Machine-learning estimates, not calculations

Compound  Space group  Case  Method  Result
tetragonal SrTiO3  I4/mcm  Fe on Ti's site next to interstitial Fe  ML-estimated hybrid DFT (HSE06)  association energy (Fe_Ti (q = +1) + Fe_i (q = +3) ⇌ (Fe_Ti-Fe_i) (q = +4), positive if bound) 0.06 eV
diamond cubic Si  Fd-3m  Al on Si's site next to Zr on Si's site  ML-predicted hybrid DFT (HSE06)  association energy (Al_Si (q = -1) + Zr_Si (q = 0) + h⁺ ⇌ (Al_Si-Zr_Si) (q = 0), positive if bound) 0.4 eV
β-N4Si3  P6_3/m  (Zr_Si–Ge_Si) defect complex  surrogate hybrid DFT (HSE06)  association energy (n-type limit, EF = Ec, positive if bound) -1.28 eV
ZB AsGa  -  (Cr_i–Re_Ga) defect complex  ML-hybrid DFT (HSE06)  association energy (Re_Ga (q = 0) + Cr_i (q = 0) ⇌ (Re_Ga-Cr_i) (q = 0), positive if bound) 0.84 eV